- GaAs/Hg0.1875Zn0.375Mg0.4375S on GaAs(001): ML-HSE06 + spin-orbit coupling (remark: this method failed a lab check) CBO (Hg₀.₁₈₇₅Zn₀.₃₇₅Mg₀.₄₃₇₅S relative to GaAs) -0.1 eV
- In₀.₅₆₂₅Ga₀.₄₃₇₅As₀.₁₂₅P₀.₈₇₅/AlAs₀.₇₅P₀.₂₅ heterostructure on GaAs(001): ML-HSE06 + spin-orbit coupling (remark: this method failed a lab check) CBO (AlAs₀.₇₅P₀.₂₅ relative to In₀.₅₆₂₅Ga₀.₄₃₇₅As₀.₁₂₅P₀.₈₇₅) 0.0 eV
- Ga₀.₅Al₀.₅As/AlP heterostructure on GaSb(001): ML-HSE06 + spin-orbit coupling (remark: this method failed a lab check) CBO (AlP relative to Ga₀.₅Al₀.₅As) -0.2 eV
- Si₀.₆₂₅Ge₀.₃₇₅/Si₀.₆₂₅Ge₀.₃₁₂₅Sn₀.₀₆₂₅ heterostructure on Si(001): ML-HSE06 + spin-orbit coupling (remark: this method failed a lab check) CBO (Si₀.₆₂₅Ge₀.₃₁₂₅Sn₀.₀₆₂₅ relative to Si₀.₆₂₅Ge₀.₃₇₅) 0.0 eV
- In0.375Al0.1875Ga0.4375As/Al0.5625Ga0.4375As0.4375Sb0.5625 on InP(001): ML-HSE06 + spin-orbit coupling (remark: this method failed a lab check) CBO (Al₀.₅₆₂₅Ga₀.₄₃₇₅As₀.₄₃₇₅Sb₀.₅₆₂₅ relative to In₀.₃₇₅Al₀.₁₈₇₅Ga₀.₄₃₇₅As) 0.8 eV
- InAs₀.₅Sb₀.₅/Al₀.₈₇₅Ga₀.₁₂₅Sb heterostructure on InP(001): ML-HSE06 + spin-orbit coupling (remark: this method failed a lab check) CBO (Al₀.₈₇₅Ga₀.₁₂₅Sb relative to InAs₀.₅Sb₀.₅) 0.7 eV
- InP/InAs₀.₁₈₇₅P₀.₈₁₂₅ heterostructure on In₀.₅₅₅Ga₀.₄₄₅As(001): ML-HSE06 + spin-orbit coupling (remark: this method failed a lab check) CBO (InAs₀.₁₈₇₅P₀.₈₁₂₅ relative to InP) -0.1 eV
- In₀.₃₁₂₅Al₀.₃₁₂₅Ga₀.₃₇₅P/AlAs₀.₃₁₂₅P₀.₆₈₇₅ heterostructure on GaP(001): ML-HSE06 + spin-orbit coupling (remark: this method failed a lab check) CBO (AlAs₀.₃₁₂₅P₀.₆₈₇₅ relative to In₀.₃₁₂₅Al₀.₃₁₂₅Ga₀.₃₇₅P) -0.3 eV
- In₀.₁₈₇₅Al₀.₆₈₇₅Ga₀.₁₂₅N/AlN heterostructure on Al₀.₅Ga₀.₅N(10−10): ML-HSE06 + spin-orbit coupling (remark: this method failed a lab check) CBO (AlN relative to In₀.₁₈₇₅Al₀.₆₈₇₅Ga₀.₁₂₅N) 1.1 eV
- ZnO/Al0.4375Ga0.5625N on GaN(0001): ML-HSE06 + spin-orbit coupling (remark: this method failed a lab check) CBO (Al₀.₄₃₇₅Ga₀.₅₆₂₅N relative to ZnO) 0.9 eV
- Hg₀.₆₈₇₅Cd₀.₃₁₂₅S₀.₀₆₂₅Se₀.₉₃₇₅/CdSe₀.₆₈₇₅Te₀.₃₁₂₅ heterostructure on Zn₀.₁₂₅Cd₀.₈₇₅Se(001): ML-HSE06 + spin-orbit coupling (remark: this method failed a lab check) CBO (CdSe₀.₆₈₇₅Te₀.₃₁₂₅ relative to Hg₀.₆₈₇₅Cd₀.₃₁₂₅S₀.₀₆₂₅Se₀.₉₃₇₅) 0.9 eV
- Si0.125Ge0.875/Si0.34375Ge0.65625 on Ge(110): ML-HSE06 + spin-orbit coupling (remark: this method failed a lab check) CBO (Si₀.₃₄₃₇₅Ge₀.₆₅₆₂₅ relative to Si₀.₁₂₅Ge₀.₈₇₅) 0.0 eV
- In₀.₄₃₇₅Ga₀.₅₆₂₅As₀.₆₈₇₅P₀.₃₁₂₅/In₀.₂₅Al₀.₆₂₅Ga₀.₁₂₅As heterostructure on GaAs(001): ML-HSE06 + spin-orbit coupling (remark: this method failed a lab check) CBO (In₀.₂₅Al₀.₆₂₅Ga₀.₁₂₅As relative to In₀.₄₃₇₅Ga₀.₅₆₂₅As₀.₆₈₇₅P₀.₃₁₂₅) 0.4 eV
- In₀.₈₁₂₅Al₀.₁₈₇₅As/In₀.₅₆₂₅Ga₀.₄₃₇₅As₀.₅₆₂₅Sb₀.₄₃₇₅ heterostructure on InP(001): ML-HSE06 + spin-orbit coupling (remark: this method failed a lab check) CBO (In₀.₅₆₂₅Ga₀.₄₃₇₅As₀.₅₆₂₅Sb₀.₄₃₇₅ relative to In₀.₈₁₂₅Al₀.₁₈₇₅As) 0.1 eV
- Ga₀.₁₂₅Al₀.₈₇₅As₀.₆₂₅Sb₀.₃₇₅/In₀.₃₇₅Al₀.₅₆₂₅Ga₀.₀₆₂₅As heterostructure on AlAs₀.₃₁₂₅Sb₀.₆₈₇₅(001): ML-HSE06 + spin-orbit coupling (remark: this method failed a lab check) CBO (In₀.₃₇₅Al₀.₅₆₂₅Ga₀.₀₆₂₅As relative to Ga₀.₁₂₅Al₀.₈₇₅As₀.₆₂₅Sb₀.₃₇₅) -0.3 eV
- Al0.3125Ga0.6875Sb/Cd0.0625Mg0.9375Se0.9375Te0.0625 on Hg0.6875Zn0.3125Se(001): ML-HSE06 + spin-orbit coupling (remark: this method failed a lab check) CBO (Cd₀.₀₆₂₅Mg₀.₉₃₇₅Se₀.₉₃₇₅Te₀.₀₆₂₅ relative to Al₀.₃₁₂₅Ga₀.₆₈₇₅Sb) -0.2 eV